{"compound": "Ru3Si7", "space_group": "Im-3m", "system": "(2 1 1) face", "method": "ML-r2SCAN", "vacuum work function [eV]": 4.68}
{"compound": "ScInS3", "space_group": "I41/amd", "system": "neutral S vacancy, S-rich", "method": "ML-r2SCAN+rVV10", "formation energy E_f [eV]": 2.36}